Learned estimates of DFT results for possibly hypothetical materials (not calculations).

compound  space group  case  method  remark  result
monolayer molybdenum ditelluride supported on platinum(111)  -  -  ML-r2SCAN+rVV10  -  unrelaxed W$_{sep}$ 1.41 J/m²
interface of In$_{0.875}$Ga$_{0.125}$As with MgSe$_{0.5}$Te$_{0.5}$, coherently strained to (001)-oriented InP  -  -  ML-HSE06+SOC  this method failed a lab check  valence band discontinuity ΔE$_{v}$ (positive if higher in the first layer) 0.90 eV
Mo4Co2C  Fd-3m  (110) surface  ML-DFT (r2SCAN)  -  E$_{vac}$ − E$_{F}$ 4.22 eV
PbBiNiPt$_{2}$Ti$_{3}$O$_{16}$  P-1, #2  -  ML-r2SCAN+rVV10  -  incompressibility 158 GPa